{"formula": "Hf5C4O", "sg": "C2/m", "xc": "ML-r2SCAN+rVV10", "bulk modulus [GPa]": 246}
{"formula": "HfPt3", "sg": "Pmmn", "xc": "ML-r2SCAN, quasi-harmonic to first order", "mean linear thermal expansion at 300 K by r2SCAN [10⁻⁶/K]": 8.6}